Surrogate-model predictions for materials that may not exist:

1. Mg2W3O8 in P6_3mc, no. 186, Mg self-interstitial, at the defect's most favorable μ limit: ML-r²SCAN with HSE06 band edges (remark: further charges may be stable) formation energy with Fermi level in mid gap 1.33 eV
2. ThOSe in P4/nmm, N on Se's site, in the growth that favours it most: ML-r²SCAN with HSE06 band edges (remark: further charges may be stable) formation energy with Fermi level in mid gap 2.74 eV
3. Ca6Ta2Si3Pt3S20 in I-4, no. 82, Pt-site Sm, at the defect's most favorable μ limit: ML-r²SCAN with HSE06 band edges (remark: further charges may be stable) formation energy with Fermi level in mid gap 1.89 eV
4. Y2Se2S in Cmcm, no. 63, Se self-interstitial, at the defect's most favorable μ limit: ML-r²SCAN+rVV10 with HSE06 band edges (remark: further charges may be stable) formation energy with Fermi level in mid gap 1.85 eV
5. Na2AuSb in Cmcm, no. 63, Na-site Yb, at the defect's most favorable μ limit: ML-r²SCAN+rVV10 with HSE06 band edges (remark: further charges may be stable) formation energy with Fermi level in mid gap 0.22 eV
6. LaAs2 (lanthanum diarsenide) in P2_1/c, no. 14, As-site Se, at the defect's most favorable μ limit: ML-r²SCAN+rVV10 with HSE06 band edges (remark: further charges may be stable) formation energy with Fermi level in mid gap 0.86 eV
7. CdInSbTe in R3m, no. 160, vacancy on the Cd sublattice, at the defect's most favorable μ limit: ML-r²SCAN+rVV10 with HSE06 band edges (remark: further charges may be stable) formation energy with Fermi level in mid gap 1.30 eV
8. RhPSe in P2_13, no. 198, Se-site N, at the defect's most favorable μ limit: ML-r²SCAN with HSE06 band edges (remark: further charges may be stable) formation energy with Fermi level in mid gap 3.22 eV
9. YScW2N6 in C2/c, no. 15, Sc self-interstitial, at the defect's most favorable μ limit: ML-r²SCAN with HSE06 band edges (remark: further charges may be stable) formation energy with Fermi level in mid gap 0.75 eV
10. BaLa2ZnS5 in I4/mcm, La on Ba's site, in the growth that favours it most: ML-r²SCAN with HSE06 band edges (remark: further charges may be stable) formation energy with Fermi level in mid gap -0.04 eV
11. SrBi2Ta2O9 (SBT) in Cmc2_1, no. 36, Bi-site Fe, at the defect's most favorable μ limit: ML-r²SCAN with HSE06 band edges (remark: further charges may be stable) formation energy with Fermi level in mid gap 1.56 eV
12. YAl7N8 in Cm, interstitial Li, in the growth that favours it most: ML-r²SCAN with HSE06 band edges (remark: further charges may be stable) formation energy with Fermi level in mid gap 0.36 eV
13. In2SiS5 in P-1, S vacancy, in the growth that favours it most: ML-r²SCAN with HSE06 band edges (remark: further charges may be stable) formation energy with Fermi level in mid gap 0.75 eV
14. GaTeI in Pnma, no. 62, Te-site As: an ML model of the study of a defect (r²SCAN+rVV10, against HSE06's band edges, with one trapped carrier's self-interaction removed) (remark: further charges may be stable) defect's formation energy in mid-gap, under the growth that favours it 0.46 eV
15. SnGe3O8 in P-1, Al on Sn's site, in the growth that favours it most: ML-r²SCAN with HSE06 band edges (remark: further charges may be stable) formation energy with Fermi level in mid gap 0.57 eV
16. ZnTiO3 (zinc metatitanate) in R3c, no. 161, O-site N, at the defect's most favorable μ limit: ML-r²SCAN with HSE06 band edges (remark: further charges may be stable) formation energy with Fermi level in mid gap 2.09 eV